Surrogate-model predictions

ML-predicted r²SCAN+rVV10 gives cubic ZrC(100)/hexagonal VB2(10-12) an ideal work of separation of 2.8 J/m2.